Rough figures, taken from calculations and perturbed at random

According to approximate HSE06, substitutional Pt neighboring substitutional Sb in Si (remark: at or just beyond a band edge in HSE06) has a (1+/2+) charge transition level above the VBM of -0.42 eV. At the approximate HSE06 level, Al-site Mg neighboring an Al-site vacancy in alpha-Al2O3 [R-3c] (remark: Mg_Al–v_Al can rearrange into a lower defect) shows a (2-/1-) charge transition level above the VBM of 0.98 eV. According to approximate HSE06, O-site F neighboring Hf-site Sr in ferroelectric orthorhombic HfO2 (remark: the host may rearrange around F_O–Sr_Hf(+2); the host may rearrange around F_O–Sr_Hf(+1)) has a (1+/2+) charge transition level above the VBM of 0.42 eV. According to approximate r2SCAN, Zn migration by the interstitial mechanism in BAs [F-43m] (zinc-blende, charge +2) has a migration barrier in all three dimensions of 1.69 eV. According to approximate HSE06, Si on N's site next to a vacancy of N in β-Si3N4 [P63/m] has a (1+/2+) charge transition level above the VBM of 1.07 eV. According to approximate HSE06, C on S's site next to N on S's site in 2H-WS2 [P63/mmc] (remark: C_S–N_S(-2) has its parts in two layers; C_S–N_S(-3) has its parts in two layers; at or just beyond a band edge in HSE06) has a (3-/2-) charge transition level above the VBM of 1.56 eV. According to approximate HSE06, Ga-site Fe neighboring a F interstitial in GaN (remark: Fe_Ga–F_i(+1) can rearrange into a lower defect; Fe_Ga–F_i can rearrange into a lower defect; F_i can rearrange into a lower defect) has a binding energy of the complex for Fe_Ga^0 + F_i^1+ -> (Fe_Ga-F_i)^1+ (energy cost of separating the pair) of -0.18 eV. At the approximate r2SCAN level, migration of the H interstitial in anatase TiO2 (1+ charge state) shows an Em in the (0 0 1) plane of 0.38 eV.